Surrogate-model predictions for known or invented materials (not first-principles results).

We ran ML-r2SCAN on Ba3Pd7Al2 (R-3m) and found that its imaginary part of the interband dielectric function at 1.25 eV is 20.8.